| compound | theory | ΔG_seg (bulk → GB) [eV] |
|---|---|---|
| solid solution of gold in iridium at a temperature of 850 K | ML-r²SCAN | -0.67 |
| solid solution of hydrogen in titanium at a temperature of 900 K | ML-r²SCAN | 0.01 |